Estimated by a model fitted to DFT

## alpha-quartz GeO$_2$, C$_\text{Ge}$-Al$_\text{Ge}$
ML-estimated HSE06 results
remark: shallow levels aren't counted
transition level below conduction band (0/-1): 3.47 eV

## cubic Sc2O3 (Ia-3), Be on Sc's site next to Mn on Sc's site
ML-estimated HSE06 results
remark: shallow levels aren't counted
transition level below conduction band (-1/-2): 2.44 eV

## h-BN, Co$_\text{i}$-B$_\text{N}$
ML-HSE06 results
remark: shallow levels aren't counted
transition level below conduction band (0/-1): 1.46 eV

## sinoite (Si$_2$N$_2$O), F$_\text{i}$-Zn$_\text{Si}$
estimated HSE06 results
remark: shallow levels aren't counted
transition level below conduction band (-2/-3): 3.51 eV

## antiferrodistortive TiSrO$_3$, Fe$_\text{Sr}$-F$_\text{O}$
ML-HSE06 results
remark: shallow levels aren't counted
transition level below conduction band (+3/+2): 3.03 eV

## alpha-Al2O3 (R-3c), Br on O's site next to a vacancy of O
estimated HSE06 results
remark: shallow levels aren't counted
transition level below conduction band (-1/-2): 0.16 eV

## 4H-SiC, Fe$_\text{i}$-S$_\text{C}$
ML-estimated HSE06 results
remark: shallow levels aren't counted
transition level below conduction band (+1/0): 0.58 eV

## monoclinic HfO$_2$ (P2$_1$/c, No. 14), Na$_\text{Hf}$-As$_\text{Hf}$
estimated HSE06 results
remark: shallow levels aren't counted
transition level below conduction band (-4/-6): 0.2 eV

## fluorite CaF$_2$, Ni$_\text{i}$-N$_\text{i}$
ML-estimated HSE06 results
remark: shallow levels aren't counted
transition level below conduction band (0/-1): 3.52 eV

## ZnSe, Si$_\text{Zn}$-Mg$_\text{Zn}$
ML-HSE06 results
remark: shallow levels aren't counted
transition level below conduction band (+2/0): 0.42 eV

## zircon-type ZrSiO$_4$, Be$_\text{i}$-N$_\text{O}$
estimated HSE06 results
remark: shallow levels aren't counted
transition level below conduction band (+2/+1): 5.59 eV

## monoclinic ZrO$_2$ (P2$_1$/c, No. 14), S$_\text{O}$-N$_\text{O}$
ML-estimated HSE06 results
remark: shallow levels aren't counted
transition level below conduction band (+1/-1): 2.41 eV

## bixbyite In$_2$O$_3$ (Ia-3, No. 206), vanadium in an interstitial position paired with Te on the O site
ML-HSE06 results
remark: shallow levels aren't counted
transition level below conduction band (+2/+1): 0.39 eV

## ZnO, C$_\text{i}$-Li$_\text{Zn}$
surrogate HSE06 results
remark: shallow levels aren't counted
transition level below conduction band (0/-1): 0.04 eV

## monoclinic Ga$_2$O$_3$, Mn$_\text{i}$-Ge$_\text{Ga}$
ML-HSE06 results
remark: shallow levels aren't counted
transition level below conduction band (+4/+3): 3.13 eV

## diamond (C), N$_\text{i}$-Sn$_\text{C}$
ML-estimated HSE06 results
remark: shallow levels aren't counted
transition level below conduction band (+1/0): 3.32 eV